Approximate values from a learned model for possibly hypothetical materials

We ran ML-DFT (r2SCAN) on (GeO$_2$)$_{0.8}$(ZrO$_2$)$_{0.2}$ glass (remark: a learned potential made the glass) and found that its low-frequency dielectric constant is 8.0.

When amorphous Al65B35 oxide is calculated with ML-DFT (r2SCAN) (remark: a learned potential made the glass), the low-frequency dielectric constant is 6.74.

We ran ML-DFT (r2SCAN) on (ZnO)$_{0.635}$(SnO$_2$)$_{0.307}$(Al$_2$O$_3$)$_{0.058}$ glass (remark: a learned potential made the glass) and found that its low-frequency dielectric constant is 13.5.

When (In$_2$O$_3$)$_{0.379}$(HfO$_2$)$_{0.317}$(SiO$_2$)$_{0.303}$ glass is calculated with ML-DFT (r2SCAN) (remark: a learned potential made the glass), the low-frequency dielectric constant is 13.8.

When amorphous N46Y45Al9 oxide is calculated with ML-DFT (r2SCAN) (remark: a learned potential made the glass), the low-frequency dielectric constant is 13.0.

We ran ML-DFT (r2SCAN) on Al$_9$Sb$_{49}$Te$_{27}$Se$_{15}$ glass (at.%) (remark: a learned potential made the glass) and found that its low-frequency dielectric constant is 34.3.

When (In$_2$O$_3$)$_{0.576}$(SnO$_2$)$_{0.32}$(SiO$_2$)$_{0.08}$(Ga$_2$O$_3$)$_{0.024}$ glass is calculated with ML-DFT (r2SCAN) (remark: a learned potential made the glass), the low-frequency dielectric constant is 15.3.

When (SiO$_2$)$_{0.5}$(ZnO)$_{0.31}$(WO$_3$)$_{0.13}$(SnO$_2$)$_{0.06}$ glass is calculated with ML-DFT (r2SCAN) (remark: a learned potential made the glass), the low-frequency dielectric constant is 7.05.

We ran ML-DFT (r2SCAN) on amorphous Si87B13 oxynitride with 92% N (remark: a learned potential made the glass) and found that its low-frequency dielectric constant is 8.0.

When amorphous Hf66Zr23Ba11 oxide is calculated with ML-DFT (r2SCAN) (remark: a learned potential made the glass), the low-frequency dielectric constant is 18.9.

We ran ML-DFT (r2SCAN) on amorphous Si71Hf29 oxynitride with 33% N (remark: a learned potential made the glass) and found that its low-frequency dielectric constant is 8.9.

We ran ML-DFT (r2SCAN) on amorphous Sr48Ca29Ga23 oxide (remark: a learned potential made the glass) and found that its low-frequency dielectric constant is 13.1.

We ran ML-DFT (r2SCAN) on (In$_2$O$_3$)$_{0.419}$(ZnO)$_{0.387}$(Ga$_2$O$_3$)$_{0.194}$ glass (remark: a learned potential made the glass) and found that its low-frequency dielectric constant is 14.5.

When (ZrO$_2$)$_{0.44}$(GeO$_2$)$_{0.34}$(WO$_3$)$_{0.22}$ glass is calculated with ML-DFT (r2SCAN) (remark: a learned potential made the glass), the low-frequency dielectric constant is 12.4.

When amorphous Al70Si17Ca13 oxide is calculated with ML-DFT (r2SCAN) (remark: a learned potential made the glass), the low-frequency dielectric constant is 8.1.

We ran ML-DFT (r2SCAN) on (Ga$_2$O$_3$)$_{0.576}$(MgO)$_{0.305}$(P$_2$O$_5$)$_{0.119}$ glass (remark: a learned potential made the glass) and found that its low-frequency dielectric constant is 9.6.